Compound	Space group	System	Method	Remark	Result
Ba3AlSb3	Cmce, #64	-	ML-r2SCAN+rVV10	-	incompressibility 33.4 GPa
CaHg4F12	I4/mmm, #139	-	ML-r2SCAN meta-GGA	-	E_f -1.84 eV atom⁻¹
Zr2RuO6(211) surface	I4/mmm, #139	-	ML-r2SCAN meta-GGA	-	valence band maximum below the vacuum level 5.62 eV
YRhSb	Pnma, #62	-	ML-GGA-PBEsol	-	E_f -1.04 eV atom⁻¹
ordered Na0.5Li0.5BO2	Cmcm, #63	-	ML-r2SCAN meta-GGA	-	E_f -2.43 eV atom⁻¹
ordered Ac2Al0.5Ga0.5P3	Pm, #6	-	ML-r2SCAN meta-GGA	-	static dielectric constant ε_0 22.6
Sb3Zr on amorphous SiO2	-	-	ML-r2SCAN meta-GGA	a learned potential made the glass	unrelaxed interfacial separation energy per unit area 0.12 J/m²
glassy Ta–Ti–O (17.4 at.% Ta, 13.1 at.% Ti and 69.6 at.% O)	-	-	ML-r2SCAN+rVV10	a learned potential made the glass	modulus of elasticity 99 GPa
CdBeTe2	Pmn21	-	ML-r2SCAN meta-GGA	-	static dielectric constant ε_0 9.8
Mg5Cd5SeS3O6	C2/m	Cd on O's site	ML-DD-RSH-CAM	further charges may be stable	acceptor ionization energy (0/-) 2.42 eV
RbBaTaO4	P2_1/m, #11	-	ML-HSE06 hybrid DFT	-	clamped-ion dielectric permittivity ε(∞) 2.81
ZnInAsS	R3m, #160	-	ML-r2SCAN and r2SCAN+rVV10	-	clamped-ion dielectric permittivity ε(∞) 8.3
TcRuSi	R-3, #148	-	ML-r2SCAN meta-GGA	-	incompressibility 277 GPa
GaP/AlGaP (Al content 12.5%) heterostructure, strained to GaSb (001)	-	-	ML-HSE06 with spin–orbit coupling	this method failed a lab check	VBM of GaP relative to Al0.125Ga0.875P 0.07 eV
La4AuSe2Pt	P2/m, #10	-	ML-r2SCAN+rVV10	-	predicted electronic band gap 0.00 eV
glassy Ge–Na–Zr–O (19.9 at.% Ge, 14.6 at.% Na, 6.1 at.% Zr and 59.3 at.% O)	-	-	ML-r2SCAN+rVV10	a learned potential made the glass	modulus of elasticity 61 GPa
Zr3SiO8	P3_121, #152	-	ML-DD-r2SCANH with spin-orbit coupling	-	predicted electronic band gap 6.54 eV
Mg2(CN2)Cl2	C2/m	-	ML-r2SCAN meta-GGA	-	clamped-ion dielectric permittivity ε(∞) 2.91
ReI2Cl2	Immm, #71	substitutional Se on the Cl site	ML-HSE06 hybrid DFT	further charges may be stable	acceptor ionization energy (0/-) 1.08 eV
TaRh3/GaN(000-1) stack	-	-	ML-r2SCAN with HSE06 band edges	this method failed a lab check	Schottky barrier height for electrons 1.17 eV
KLu2CuS4	Cmcm, #63	-	ML-r2SCAN meta-GGA	-	static dielectric constant ε_0 13.5
AlVO4	P3, #143	-	ML-HSE06 hybrid DFT	-	predicted electronic band gap 5.09 eV
GaGeAsSe(100) surface	Pca2_1, #29	-	ML-r2SCAN+rVV10	-	surface formation energy 0.39 J/m²
WP2	P6222	(10-12) surface	ML-r2SCAN+rVV10	-	work function 4.98 eV